Rough figures, taken from calculations and perturbed at random

approximate HSE06 predicts that the germanium-magnesium pair (Ge_{Al}–Mg_{Al}) in w-aluminum nitride has a binding energy E_b (isolated defects minus complex) for Fermi level at the conduction band minimum of -0.7 eV. approximate HSE06 predicts that the titanium-zirconium pair (Ti_{Hf}–Zr_{Hf}) in monoclinic hafnium oxide in P21/c has a binding energy E_b (isolated defects minus complex) for Ti_{Hf}[-] + Zr_{Hf}[0] ⇌ (Ti_{Hf}-Zr_{Hf})[-] of -0.61 eV.